Estimates for ideal, clean interfaces

Within estimated r2SCAN+rVV10, the C49-structured HfSi2(101)/Ni(001) interface (remark: this method has passed no lab check, and failed one on pairs that react) is found to have a work of separation of 4.45 J/m².

a film of BeAl2O4(100) on TaBO4(110) was studied in estimated r2SCAN+rVV10, where its work of separation equals 1.54 J/m².

Within estimated r2SCAN+rVV10, the wolframite-structured ZnWO4(010)/Ir(111) interface (remark: this method failed a lab check: a work of adhesion's change between two substrates) is found to have a work of separation of 1.03 J/m².

Within estimated r2SCAN+rVV10, a film of Y2O3(110) on ZnTe(110) is found to have a work of separation of 0.55 J/m².

Within estimated r2SCAN+rVV10, Fm-3m SrO(100) on Fm-3m Rb2PtCl6(111) is found to have a work of separation of 0.5 J/m².

Within estimated r2SCAN+rVV10, a film of Y2C(0001) on RuAl(110) is found to have a work of separation of 3.41 J/m².

Within estimated r2SCAN+rVV10, a film of InAs(100) on ZrSiO4(110) is found to have a work of separation of 0.46 J/m².

Within estimated r2SCAN+rVV10, Pm-3m BaMoO3(100) on Im-3m Cs(100) is found to have a work of separation of 0.47 J/m².